Estimates, from a fitted model

For each compound: ML-estimated point of fusion [kelvin]; ML-estimated bulk modulus [GPa]; ML-estimated volume per atom [Å³]
LaRe2 is 2101 160 20
I26Rh8W9 is 917 23.9 30
EuPb3Cl8 is 826 31.0 27
EuBr3 is 879 23.8 30
KCoCl3 is 735 22.1 24
K0.2Cs0.8Cl is 888 17.8 36
Pr2OsO5 is 2066 148 14.0
MnNb is 2085 165 14.4
FeBTe3 is 1017 40.4 23
K3CdBr5 is 803 14.6 33
Cs8PbO6 is 902 27.0 28
Ho2TeO6 is 2253 156 13.0
Be2Ir is 2103 225 9.9
SbCo2Si is 1367 156 13.8
AsPbO3 is 1021 54 15.6
Tl2Si(BiSe3)2 is 842 29.7 29
Mo5W2 is 2911 280 15.6
CaGa4 is 889 59 20
BrCl is 219 7.5 31
K3LaCl6 is 939 17.4 32
Cs3GdBr6 is 1006 13.9 43
BIr is 1915 281 10.3
NbTlPt is 1525 152 20
Ba3Sr2Zr2N6 is 1616 73 20
K2AgGaF6 is 1018 52 15.3
RbPb2 (No. 74) is 729 20.0 38
ZrTiAlZn2Ru is 1506 131 16.0
Y2Li17 is 486 14.7 23
Cs9FeGe6Br24 is 739 14.5 36
Sc6Ag6As2Se15 is 1239 60 22
Na3Dy3Hf2H2O9 is 1977 100 12.9
TiFe3 is 1669 162 12.4